Learned estimates of DFT results for possibly hypothetical materials:

ML-r2SCAN meta-GGA run on YIr2/ZnO(10-10) metal-semiconductor junction finished: energy per unit interface area = -1.15 J m⁻²
ML-r2SCAN meta-GGA run on TaRu/CdS(000-1) metal-semiconductor junction finished: energy per unit interface area = 0.15 J m⁻²
ML-r2SCAN meta-GGA run on Zr2Ga/ZnSe(110) metal-semiconductor junction finished: energy per unit interface area = -0.15 J m⁻²
ML-r2SCAN meta-GGA run on Gd3Si5/ZnS(110) metal-semiconductor junction finished: energy per unit interface area = -0.65 J m⁻²
ML-r2SCAN meta-GGA run on Hf5Si3 on Si(001), with segregated Se finished: energy per unit interface area = 0.80 J m⁻²
ML-r2SCAN meta-GGA run on ZrGe2/BeTe(001) metal-semiconductor junction finished: energy per unit interface area = 0.27 J m⁻²
ML-r2SCAN meta-GGA run on Hf2Si/diamond(001) metal-semiconductor junction finished: energy per unit interface area = 3.58 J m⁻²
ML-r2SCAN meta-GGA run on ErGa2 on GaN(000-1) finished: energy per unit interface area = 0.93 J m⁻²
ML-r2SCAN meta-GGA run on Ti3Pt5/Ga2AsSb(110) metal-semiconductor junction finished: energy per unit interface area = 0.70 J m⁻²
ML-r2SCAN meta-GGA run on ZrTe3/Si(110) metal-semiconductor junction finished: energy per unit interface area = 0.68 J m⁻²
ML-r2SCAN meta-GGA run on LaSn3 on AlGaN2(000-1) finished: energy per unit interface area = 1.11 J m⁻²
ML-r2SCAN meta-GGA run on SrVO3/Si(111) metal-semiconductor junction finished: energy per unit interface area = -2.02 J m⁻²
ML-r2SCAN meta-GGA run on ScPd/CdSe(000-1) metal-semiconductor junction finished: energy per unit interface area = -0.65 J m⁻²
ML-r2SCAN meta-GGA run on PtSn2 on AlN(0001) finished: energy per unit interface area = 1.95 J m⁻²
ML-r2SCAN meta-GGA run on Ir2Si on N-terminated diamond(001) finished: energy per unit interface area = 3.54 J m⁻²
ML-r2SCAN meta-GGA run on LaPt5/ZnS(001) metal-semiconductor junction finished: energy per unit interface area = 0.41 J m⁻²
ML-r2SCAN meta-GGA run on Hf5Ge3/InAs(110) metal-semiconductor junction finished: energy per unit interface area = 0.31 J m⁻²
ML-r2SCAN meta-GGA run on TiSb2/CdZnTe2(110) metal-semiconductor junction finished: energy per unit interface area = 0.79 J m⁻²
ML-r2SCAN meta-GGA run on OsB2/InGaAs2(001) metal-semiconductor junction finished: energy per unit interface area = 1.71 J m⁻²
ML-r2SCAN meta-GGA run on NbTe2/ZnS(110) metal-semiconductor junction finished: energy per unit interface area = 0.91 J m⁻²
ML-r2SCAN meta-GGA run on MnB/Ge(111) metal-semiconductor junction finished: energy per unit interface area = 2.38 J m⁻²
ML-r2SCAN meta-GGA run on Hf3Rh5 on InP(110) finished: energy per unit interface area = 0.56 J m⁻²
ML-r2SCAN meta-GGA run on La2Sn5/Si(001) metal-semiconductor junction, with Ag segregation finished: energy per unit interface area = 0.64 J m⁻²
ML-r2SCAN meta-GGA run on HfSi2/ZnO(000-1) metal-semiconductor junction finished: energy per unit interface area = -3.13 J m⁻²